A fitted model's guesses (not calculations).

Calculations on amorphous Fe58Sc42 oxide with ML-r²SCAN (remark: a learned potential made the glass) yield a total dielectric constant (electronic + ionic) of 17.9. With ML-r²SCAN on a learned potential's paths, we obtain for Ba migration by the vacancy mechanism in Ba4SnTi3O12 in I4mm (charge: 2, path: the easiest) an E_mig of 4.47 eV. Calculations on a-In₀.₀₇Si₀.₁Se₀.₈₃ with ML-r²SCAN+rVV10 (remark: a learned potential made the glass) yield an energy of formation of -0.16 eV/atom. With ML-r²SCAN, we obtain for the PbRe/HfO₂ interface (remark: a learned potential made the glass; this method failed a lab check) an EWF of 4.17 eV. Calculations on Ce₃SeS₂Cl₃ in No. 14 with ML-r²SCAN+rVV10 yield an electron effective mass m* of 20.5 mₑ. Calculations on PtSn2 on CdSe(10-10) with ML-r²SCAN with HSE06 band edges (remark: this method failed a lab check) yield an electron barrier height of 0.04 eV. Calculations on a-Ga₀.₂₇Sn₀.₁₅Te₀.₅₈ with ML-r²SCAN+rVV10 (remark: a learned potential made the glass) yield a Young's modulus E of 27.5 GPa. Calculations on Sn2V2Se6 in Pc with ML-HSE06+D3 yield a predicted electronic band gap of 0.42 eV. With ML-r²SCAN+rVV10, we obtain for Cr(110) in contact with Ta₂B(101) (CuAl2 type) (remark: this method failed a lab check) an ideal work of separation (W_sep) of 4.35 J m-2. Calculations on Ni6GaSb in C2/m with ML-r²SCAN yield a B0 of 194 GPa. Calculations on amorphous Ta78Si19Al3 oxide with ML-r²SCAN with HSE06's shift (remark: a learned potential made the glass; this method failed a lab check) yield a predicted Tauc gap of 4.81 eV. With ML-r²SCAN with hybrid band edges, we obtain for Si₀.₈Sc₀.₂O₁.₉/Si (remark: a learned potential made the glass; this method failed a lab check) a conduction band step from the semiconductor to the insulator of 2.72 eV. With ML-HSE06 + SOC, we obtain for the Al₀.₈₇₅Ga₀.₁₂₅P₀.₈₁₂₅Sb₀.₁₈₇₅/AlAs₀.₅Sb₀.₅ interface on a (001) In₀.₈₁Al₀.₁₉As substrate (remark: this method failed a lab check) a valence band step from the second layer to the first layer of -0.08 eV. Calculations on BaLa3As3S in P4/mmm with ML-r²SCAN+rVV10 (remark: without LO-TO splitting) yield a highest Γ-point phonon frequency of 212 cm⁻¹. With ML-r²SCAN, we obtain for the CaZrO₃(110) surface in No. 221 a surface formation energy of 0.99 J m-2. With ML-r²SCAN+rVV10, we obtain for a-Nb₀.₅Bi₀.₄₃P₀.₀₇O₂.₀₇ (remark: a learned potential made the glass) a density (d) of 6.12 g/cm^3.